Output of a DFT surrogate for materials that may not exist.

glassy tantalum lanthanum oxide (Ta0.75La0.25O2.25); ML-r2SCAN+rVV10 (remark: a learned potential made the glass); ΔE_form -3.24 eV/atom
glassy zinc tantalum tin oxide (Zn0.5Ta0.34Sn0.16O1.67); ML-r2SCAN+rVV10 (remark: a learned potential made the glass); ΔE_form -2.27 eV/atom
glassy Te-As-Ge (10 at.% As and 8 at.% Ge, balance Te); ML-r2SCAN+rVV10 (remark: a learned potential made the glass); ΔE_form 0.11 eV/atom
glassy Si-doped GeO2 (2 cation % Si); ML-r2SCAN+rVV10 (remark: a learned potential made the glass); ΔE_form -1.73 eV/atom
glassy Si-Ti-Hf-O (cation ratio Si:Ti:Hf = 49:27:24); ML-r2SCAN+rVV10 (remark: a learned potential made the glass); ΔE_form -3.21 eV/atom
amorphous Si56P33La11 oxide; ML-r2SCAN+rVV10 (remark: a learned potential made the glass); ΔE_form -2.85 eV/atom
a-Zr-Cu-Ta (23 at.% Cu and 18 at.% Ta, balance Zr); ML-r²SCAN (remark: a learned potential made the glass); ΔE_form 0.09 eV/atom
glassy HfYNaON (23 at.% Hf, 13.7 at.% Y, 2.3 at.% Na, 47.6 at.% O and 13.4 at.% N); ML-r2SCAN+rVV10 (remark: a learned potential made the glass); ΔE_form -3.26 eV/atom
a-Co-B-Ti-Sc (31 at.% B, 14 at.% Ti and 5 at.% Sc, balance Co); ML-r²SCAN (remark: a learned potential made the glass); ΔE_form -0.22 eV/atom
amorphous In43Ag37W20 oxide; ML-r2SCAN+rVV10 (remark: a learned potential made the glass); ΔE_form -1.62 eV/atom
amorphous Si65Mg32B3 oxynitride with 45% N; ML-r2SCAN+rVV10 (remark: a learned potential made the glass); ΔE_form -2.07 eV/atom
glassy Al3Te7; ML-r2SCAN+rVV10 (remark: a learned potential made the glass); ΔE_form -0.26 eV/atom